crystal	functional	interfacial energy [J m-2]
Pt2Ga3 on In2AsP(001)	ML-r2SCAN meta-GGA	0.75
Mo2N–GaAs(110) interface	ML-r2SCAN meta-GGA	1.32
ScRh–BAs(110) interface	ML-r2SCAN meta-GGA	0.62
Ti3SiC2 on InAlAs2(110)	ML-r2SCAN meta-GGA	-0.55
V3Ir–β-Ga2O3(001) interface	ML-r2SCAN meta-GGA	0.64
Er2Pt on BAs(001)	ML-r2SCAN meta-GGA	-0.38
ZrC–Cd2SeTe(001) interface	ML-r2SCAN meta-GGA	0.26
V3Pt–InAlP2(001) interface	ML-r2SCAN meta-GGA	0.53
NbB2 on ZnS(001)	ML-r2SCAN meta-GGA	0.84
Mo3Si–4H-SiC(0001) interface	ML-r2SCAN meta-GGA	2.24
ZrSi2 on GaP(110)	ML-r2SCAN meta-GGA	0.56
TaC on InGaAs2(001)	ML-r2SCAN meta-GGA	1.28
AuPb2–BAs(110) interface	ML-r2SCAN meta-GGA	1.16
Ca–AlN(0001) interface	ML-r2SCAN meta-GGA	1.14
Tl on ZnSe(001)	ML-r2SCAN meta-GGA	0.21
TaNi2–InP(110) interface	ML-r2SCAN meta-GGA	0.72